Approximate values: calculated results with some random noise added.

Going by approximate r2SCAN (VASP, relaxed), the segregation energy from the bulk for the arsenic dopant replacing silicon at site 3 of atomic plane 2 (coordinated by 4 Si) at the interface between silicon and amorphous Ni0.50Si0.50, sample 4 should be about -0.95 eV.
With the approximate HSE06+SOC functional, the shift of the electron barrier for P substituting for Ge in plane 3 (site 3, 3 Ge and 1 Si neighbors) at the a-Ti0.33(Si,Ge)0.67/Si0.5Ge0.5 interface, sample 3 works out to about -0.9 eV.
For the (Vac_O + F_O) complex in HZO (No. 7, ordered arrangement of the alloy atoms), the binding energy (positive if they attract) (between neutral defects) expected from approximate HSE06 hybrid DFT is 0.49 eV.
Applied to P63/m PrBr3(10-10) on F-43m InSb(111)A (remark: 4f levels left out), approximate r2SCAN+rVV10 with HSE06 band edges gives the conduction offset (film less substrate) as 1.87 eV.
The approximate r2SCAN meta-GGA top of the highest hop in which the guest moves for the Ru–vacancy pair moving on the Mo sublattice in molybdenum (No. 229, bcc) is about 1.11 eV.
Note on the indium dopant replacing silicon at site 3 of atomic plane 2 (coordinated by 4 Si) at the interface between silicon and amorphous Ti0.33Si0.67, sample 4: shift of the electron barrier with approximate r2SCAN (VASP, relaxed) is 0.32 eV.
Based on approximate r2SCAN meta-GGA, the energy relative to the main interface site (in place of Al, in the interior of Al0.5Ga0.5As) for In in place of Al or Ga at the interface of Al0.5Ga0.5As on GaAs(001) (1.56×10¹⁴ per cm²) is estimated at 0.0 eV.
Estimated work of separation for the FePd(100)/Bi2Se3(0001) interface (remark: this method failed a lab check: work of separation) (approximate r2SCAN+rVV10): about 1.36 J/m².
Q: What is the approximate HSE06 hybrid DFT metastable transition level above valence band (-1/-2) for the (Sc_Hf + Mg_Hf) complex in HZO (No. 7, ordered arrangement of the alloy atoms)? A: about 2.7 eV.
Within the approximate r2SCAN meta-GGA approximation, the free energy of segregation to grain boundaries for H solute in Ta at 500 K takes the value -0.02 eV.
The table lists the approximate HSE06 hybrid DFT top of the highest hop in which the guest moves for the Al–vacancy pair moving on the Si sublattice in silicon carbide (No. 186, 4H, -1 charge state, unpaired electrons: 2) as 4.56 eV.
Approximate HSE06 hybrid DFT binding energy (positive if they attract) (between neutral defects) for the (Nb_Sn + N_O) complex in rutile tin dioxide: 0.92 eV.
Within the approximate r2SCAN with HSE06 band edges approximation, the electron barrier for the YH2/Si(111) interface (remark: this method failed its lab check) takes the value 0.18 eV.
For the energy relative to the main interface site (in place of As, in the interior of GaAs) for interfacial As-site Bi in the In0.25Ga0.75As/GaAs(001) heterostructure (sheet concentration of 1.56×10¹⁴ atoms/cm²), the approximate r2SCAN meta-GGA value is about 0.0 eV.
Approximate r2SCAN+rVV10 with HSE06 band edges puts the electron barrier for CuTe(001)/Bi2O2Se(101) (remark: this method failed a lab check: a barrier's change between two metals on one substrate) at 0.75 eV.
Applied to the (H_i + N_P) complex in cubic indium phosphide (No. 216) (remark: at or just beyond a band edge in HSE06), approximate HSE06 hybrid DFT gives the transition level below conduction band (0/-1) as about 0.2 eV.
